Machine-learning estimates for materials that may not exist (not simulated directly):

1. Fm-3m Pt(100) on Fd-3m C(100), fit 3: ML-r²SCAN+rVV10 with HSE06 band edges (remark: this method failed a lab check) electron Schottky barrier 4.37 eV
2. P21/c Pt5Se4(001) on Pmn21 Te2SO7(110): ML-r²SCAN+rVV10 with HSE06 band edges (remark: this method failed a lab check) electron Schottky barrier 2.43 eV